Output of a DFT surrogate for materials that may not exist (not first-principles results).

With ML-r2SCAN+U shifted to the HSE06 gap, we obtain for Zr₃V₄Zn₆Cd₃Pd₃O₂₆ [P1̄] a refractive index at 589 nm of 2.43.

With ML-r2SCAN+rVV10 shifted to the HSE06 gap, we obtain for CaSO4 [P21/c] a refractive index at 589 nm of 1.67.

Calculations on TlCaBrCl₂ [Cmcm] with ML-r2SCAN shifted to the HSE06 gap + SOC yield a refractive index at 589 nm of 1.96.

Calculations on CuGa(NO)(CN)₅ [I4mm] with ML-r2SCAN shifted to the HSE06 gap yield a refractive index at 589 nm of 1.65.

Calculations on K5Na5Np2O12 [C2/c] with ML-r2SCAN shifted to the HSE06 gap + SOC yield a refractive index at 589 nm of 1.85.

Calculations on YbOF [Pbam] with ML-r2SCAN+U shifted to the HSE06 gap yield a refractive index at 589 nm of 1.73.

Calculations on Cu₄Co₃MnO₈ [C2/m] with ML-r2SCAN+U shifted to the HSE06 gap yield a refractive index at 589 nm of 2.97.

With ML-r2SCAN+rVV10 shifted to the HSE06 gap, we obtain for Ge5H8N4O6 [I212121] a refractive index at 589 nm of 1.70.

Calculations on SbSe₆BrF₆ [P2/c] with ML-r2SCAN+rVV10 shifted to the HSE06 gap yield a refractive index at 589 nm of 2.52.

With ML-r2SCAN shifted to the HSE06 gap + SOC, we obtain for W₃O₂S₄ [P3m1] a refractive index at 589 nm of 3.54.

Calculations on Y3CrO6 [Ibca] with an ML model of an independent-particle absorption spectrum (r2SCAN, shifted to HSE06's gap) yield a refractive index at 589 nm of 1.98.

Calculations on Ca₅V₃O₁₂Cl apatite with ML-r2SCAN shifted to the HSE06 gap yield a refractive index at 589 nm of 1.95.

With ML-r2SCAN+rVV10 shifted to the HSE06 gap, we obtain for BaSnPoS4 [P21/m] a refractive index at 589 nm of 3.28.

With ML-r2SCAN+U shifted to the HSE06 gap, we obtain for ZrMnO₃ [C2/c] a refractive index at 589 nm of 2.09.

With ML-r2SCAN shifted to the HSE06 gap, we obtain for Na₂CdPt₂O₆ [C2/m] a refractive index at 589 nm of 2.28.

Calculations on RbZn2F5 [Imma] with ML-r2SCAN shifted to the HSE06 gap yield a refractive index at 589 nm of 1.48.

With ML-r2SCAN+U shifted to the HSE06 gap, we obtain for CdPuF6 [Fm-3m] a refractive index at 589 nm of 1.43.

Calculations on GaAl₃Te₆ [P1] with an ML model of an independent-particle absorption spectrum (r2SCAN+rVV10, shifted to HSE06's gap) yield a refractive index at 589 nm of 3.21.

Calculations on Nb₂H₄CuN₅O₅ [Cc] with ML-r2SCAN+rVV10 shifted to the HSE06 gap yield a refractive index at 589 nm of 2.25.

With ML-r2SCAN+U+rVV10 shifted to the HSE06 gap, we obtain for Rb₂LiVI₆ [C2/m] a refractive index at 589 nm of 2.28.

With ML-r2SCAN+rVV10 shifted to the HSE06 gap, we obtain for K₂LaP₂S₇ [P2₁/c] a refractive index at 589 nm of 2.22.

With ML-r2SCAN+U shifted to the HSE06 gap, we obtain for CuCoAs2O7 [P1] a refractive index at 589 nm of 1.94.

With ML-r2SCAN shifted to the HSE06 gap, we obtain for Ba₂ScF₇ [P2₁/c] a refractive index at 589 nm of 1.54.

With ML-r2SCAN+rVV10 shifted to the HSE06 gap, we obtain for IrOCl₂ [Immm] a refractive index at 589 nm of 2.61.

Calculations on LiAl5Se8 [P-42m] with ML-r2SCAN+rVV10 shifted to the HSE06 gap yield a refractive index at 589 nm of 2.42.

With ML-r2SCAN+rVV10 shifted to the HSE06 gap, we obtain for C₇H₅F₂NO [Pmm2] a refractive index at 589 nm of 1.78.

Calculations on Rb₃Mg₂Cl₇ [I4/mmm] with ML-r2SCAN+rVV10 shifted to the HSE06 gap yield a refractive index at 589 nm of 1.66.

Calculations on Ba3MgHg4Te8 [P-1] with ML-r2SCAN+rVV10 shifted to the HSE06 gap yield a refractive index at 589 nm of 3.55.

With ML-r2SCAN+rVV10 shifted to the HSE06 gap, we obtain for HgZnSe₂ [I4̄2d] a refractive index at 589 nm of 3.00.

With ML-r2SCAN+rVV10 shifted to the HSE06 gap, we obtain for RaAl₂GeSeS₇ [Cmme] a refractive index at 589 nm of 2.42.

With ML-r2SCAN shifted to the HSE06 gap, we obtain for Ga7SbSe20 [Cm] a refractive index at 589 nm of 3.54.

Calculations on LiCa₂IO₆ [P1̄] with ML-r2SCAN shifted to the HSE06 gap yield a refractive index at 589 nm of 1.83.